Estimates, from a fitted model

# ML-estimated thermal conductivity [W/(m K)]; ML-estimated Debye temperature [K]; ML-estimated enthalpy of formation from the elements [eV atom⁻¹]
Y5Sn2.74Sb0.26 1.5, 277, -0.81
K0.01Ga4.386Cu0.991Se8.613 (P-42m) 2.8, 243, -0.67
ErBiS2O9 1.6, 343, -2.03
Cr2.95Fe0.05Te4 1.9, 205, -0.38
Co3La 9, 220, -0.10
BiMgV 3.7, 207, -0.18
MgO4Y2 5.2, 535, -3.66
Cu3NbS3.83Se0.17 3.6, 289, -0.71